{"formula": "F-43m HfPdSn(110) on R-3m AgScO2(01-12), fit 4", "xc": "ML-r2SCAN+rVV10 with HSE06 band edges", "valence offset (film less substrate) [eV]": 2.3}
{"formula": "TiS3(001)/BiSe2(100) interface", "xc": "ML-r2SCAN+rVV10 with HSE06 band edges", "valence offset (film less substrate) [eV]": -0.3}
{"formula": "GaP(110)/RbHoS2(0001) interface", "xc": "ML-r2SCAN+rVV10 with HSE06 band edges", "remark": "4f levels left out", "valence offset (film less substrate) [eV]": -1.3}
{"formula": "InAs(110)/PbF2(111) interface", "xc": "ML-r2SCAN+rVV10 with HSE06 band edges", "valence offset (film less substrate) [eV]": 3.2}
{"formula": "Ca2Ge(100)/HfSe2(0001) interface", "xc": "ML-r2SCAN+rVV10 with HSE06 band edges", "valence offset (film less substrate) [eV]": 0.8}
{"formula": "CdTe(110)/Te(10-10) interface", "xc": "ML-r2SCAN+rVV10 with HSE06 band edges", "valence offset (film less substrate) [eV]": -0.5}
{"formula": "P3121 AlAsO4(0001) on F-43m ZnS(100)", "xc": "ML-r2SCAN+rVV10 with HSE06 band edges", "valence offset (film less substrate) [eV]": -2.8}
{"formula": "TlInSe2(100)/PbTe(100) interface", "xc": "ML-r2SCAN+rVV10 with HSE06 band edges", "valence offset (film less substrate) [eV]": -0.9}
{"formula": "Pm-3m LaAlO3(110) on F-43m LiAlGe(100)", "xc": "ML-r2SCAN+rVV10 with HSE06 band edges", "valence offset (film less substrate) [eV]": -4.4}
{"formula": "ScPtSb(110)/Ag3AsS3(11-20) interface", "xc": "ML-r2SCAN+rVV10 with HSE06 band edges", "valence offset (film less substrate) [eV]": 1.0}
{"formula": "Fm-3m Ar(110) on Pnma CsPbBr3(010), fit 2", "xc": "ML-r2SCAN+rVV10 with HSE06 band edges", "valence offset (film less substrate) [eV]": -5.2}
{"formula": "TeO3(01-12)/BeO(0001)B interface, lattice match 3", "xc": "ML-r2SCAN+rVV10 with HSE06 band edges", "valence offset (film less substrate) [eV]": -0.2}
{"formula": "La2O2Te(103)/Ag2GeO3(001) interface", "xc": "ML-r2SCAN+rVV10 with HSE06 band edges", "valence offset (film less substrate) [eV]": 1.0}
{"formula": "P42/nmc HfO2(101) on P63/mmc ScAl3C3(0001)", "xc": "ML-r2SCAN+rVV10 with HSE06 band edges", "valence offset (film less substrate) [eV]": -5.2}
{"formula": "Al4CO4(010)/MgO(100) interface", "xc": "ML-r2SCAN+rVV10 with HSE06 band edges", "valence offset (film less substrate) [eV]": -0.9}
{"formula": "NaMgAs(001)/InGaSb2(100) [zincblende (110)] interface, lattice match 2", "xc": "ML-r2SCAN+rVV10 with HSE06 band edges", "valence offset (film less substrate) [eV]": -0.2}